Within ML-r²SCAN, a single N ↔ V site swap in orthorhombic V2N in Pnma (charge: 0) is found to have an antisite pair formation energy (nearby sites) of 9.46 eV.